Q: What does ML-r2SCAN with HSE06 band edges give for S on the Y site in Y2Zn2S5 (P-4m2) (in the growth regime where the defect forms most readily) (remark: further charges may be stable)?
A: The formation energy with Fermi level at valence band top (charge +2) is 1.42 eV.

Task: estimate the ML-r2SCAN+rVV10 with HSE06 band edges result for Te on the Zn site in Zn5Te4S (Imm2) (in the growth regime where the defect forms most readily) (remark: further charges may be stable).
Answer: formation energy with Fermi level at valence band top (charge +2) 1.30 eV

Task: estimate the ML-r2SCAN with HSE06 band edges result for a K vacancy defect in KTlS2 (R-3m) (in the growth regime where the defect forms most readily) (remark: further charges may be stable).
Answer: formation energy with Fermi level at valence band top (charge +2) -0.10 eV

Q: What does ML-r2SCAN with HSE06 band edges give for a Zn vacancy defect in ZnCo10O16 (R3m) (in the growth regime where the defect forms most readily) (remark: further charges may be stable)?
A: The formation energy with Fermi level at valence band top (charge +2) is 1.48 eV.